formula  space group  case  functional  remark  result
Yb2Pb  P63/mmc, No. 194  (10-10) slab  ML-r2SCAN meta-GGA  -  surface energy 0.9 J/m2
amorphous Ge29As3Se61S7  -  -  ML-HSE06 hybrid DFT  a learned potential made the glass  predicted gap without tail states 2.4 eV
ZrCaN  Pmmn, No. 59  -  ML-r2SCAN, quasi-harmonic to first order  -  mean linear thermal expansion at 300 K by r2SCAN 9 10⁻⁶/K
MgSe/In0.3125Al0.6875As0.5Sb0.5 interface (substrate: InP(001))  -  -  ML-HSE06+SOC  this method failed a lab check  hole barrier from the first layer into the second -2.2 eV